Surrogate-model predictions for possibly hypothetical materials (not first-principles results):

[ML-r2SCAN with HSE06 band edges] monoclinic KS2O3 (Cc, no. 9), F replacing O (remark: further charges may be stable): (0/−) CTL above the VBM = 2.58 eV
[ML-r2SCAN+rVV10] orthorhombic SrY2Se4 (Cmcm, no. 63): average electron effective mass = 0.53 m_e
[ML-r2SCAN meta-GGA] TaWFe4 (P63mc), (21-30) surface: workfunction = 4.20 eV
[ML-r2SCAN+rVV10] triclinic La3Ti2O (P-1, no. 2): K0 = 52 GPa